Predictions of a model fitted to DFT for possibly hypothetical materials.

ML-r2SCAN run on Ge1 Na2 Te3 (Pnma) finished: bulk elastic modulus = 17.0 GPa
ML-r2SCAN with HSE06 band edges run on AlN(0001) contacted by NiZn (remark: this method failed a lab check) finished: n-type Schottky barrier height = 2.56 eV